# A fitted model's guesses for real and hypothetical materials (not simulated directly)

[ML-r2SCAN+rVV10] BaYCuTeS₂ [No. 63] (remark: without LO-TO splitting): ω_max(Γ) = 284 cm-1
[ML-DFT-r2SCAN] Sr5Ge3 on GaSb(001): interface energy = -0.72 J/m²
[ML-DFT-r2SCAN] La3Au4Al2 [C2/m]: ħω_p = 3.39 eV
[ML-r2SCAN+rVV10] K₆CdAs₂S [No. 166], (01-12)-oriented surface: ionization energy = 2.37 eV
[ML-DFT-HSE06] Cs2WF6 [P-3m1]: predicted electronic band gap = 2.07 eV
[ML-DFT-r2SCAN] intermetallic LaYCuZn₂ [No. 44]: bulk modulus B = 64 GPa
[ML-r2SCAN+rVV10 with HSE06 band edges] single-layer HfSe₂ supported on Ca₂N (remark: this method failed a lab check): n-type SBH = 0.07 eV
[ML-r2SCAN+rVV10] Ag₂BiSbS₄ [No. 74] (remark: without LO-TO splitting): ω_max(Γ) = 249 cm-1
[ML-r2SCAN+U] MnRe3O6 [C2/m]: bulk modulus B = 189 GPa
[ML-DFT-r2SCAN] Ge2Ni3 [Cmcm], Ni and Ge on each other's sites, charge: 0: ΔE for site exchange of a nearby atom pair = 1.92 eV
[ML-RPBE] CoN2Se2 [Cmcm], (001) surface: RPBE adsorption energy of CO = -0.06 eV
[ML-DFT-r2SCAN] intermetallic Ta₃Cu [No. 86] (remark: without LO-TO splitting): ω_max(Γ) = 249 cm-1
[ML-DD-RSH-CAM] Zr3Pd4Sb4 [I-42m], Sb vacancy (remark: further charges may be stable): charge-state transition level (0/−) referenced to the VBM = 0.60 eV
[ML-r2SCAN+rVV10 with HSE06 band edges] single-layer GeS supported on Au(111) (remark: this method failed a lab check): n-type SBH = 1.27 eV
[ML-r2SCAN+rVV10] La₀.₅₄Zr₀.₄₁Ta₀.₀₅Ox glass (remark: a learned potential made the glass): ΔE_f = -3.71 eV atom⁻¹
[ML-DFT-HSE06] Ag₆SiO₄(MoO₄) [No. 141]: high-frequency dielectric constant = 4.41
[ML-r2SCAN with HSE06's shift] Sn₀.₆₁Ge₀.₂₇Zn₀.₀₆In₀.₀₆Ox glass (remark: a learned potential made the glass; this method failed a lab check): predicted Tauc optical gap = 2.48 eV
[ML-DFT-r2SCAN] HfZr2Sc12S8N4 [Imma]: shear modulus of elasticity = 84 GPa
[ML-HSE06 with spin–orbit coupling] InGaSb (In content 56.25%)/InSb heterojunction (substrate: AlSb(001)) (remark: this method failed a lab check): conduction band discontinuity ΔE_c (positive if higher in InSb) = 0.02 eV
[ML-HSEsol] AgPdBrCl [Cc]: ε(0) = 9.1
[ML-DFT-r2SCAN] YB₂/diamond(100) contact: interface energy = 3.54 J/m²
[ML-r2SCAN+U on a learned potential's paths] nickel fluoride (Ni₂F₅) [No. 15], migration of the F interstitial, ion charge: -1, path: the easiest: activation barrier for hopping = 0.27 eV
[ML-DFT-r2SCAN] PdSi/InAlP₂(110) contact: interface energy = 0.79 J/m²
[ML-DFT-r2SCAN] Li₆Hf₂CN₆ [No. 25] (remark: without LO-TO splitting): ω_max(Γ) = 1890 cm-1
[ML-r2SCAN+rVV10] amorphous Ag39Ga34W27 oxide (remark: a learned potential made the glass): tensile modulus = 52.3 GPa
[ML-DFT-r2SCAN] La3Cu2Au [P-3m1]: E_form = -0.36 eV atom⁻¹
[ML-DFT-HSE06] AgNiAlF6 [P-31c]: high-frequency dielectric constant = 2.15
[ML-DFT-r2SCAN] FrAcBr4 [P4/mmm]: average electron effective mass = 0.51 m0
[ML-r2SCAN with HSE06 band edges] samarium nickel gallium sulfide (Sm₃NiGaS₇) [No. 173], V_Ni (remark: further charges may be stable; 4f levels left out): charge-state transition level (0/−) referenced to the VBM = 0.84 eV
[ML-DFT-HSE06] Ag₄PoS [No. 38]: predicted electronic band gap = 0.00 eV
[ML-r2SCAN+rVV10] rubidium cadmium chloride (RbCd₂Cl₅) [No. 140]: shear modulus of elasticity = 12.1 GPa
[ML-r2SCAN+rVV10] InAl7N8 [Cm], (023) surface: surface energy per unit area = 2.45 J/m²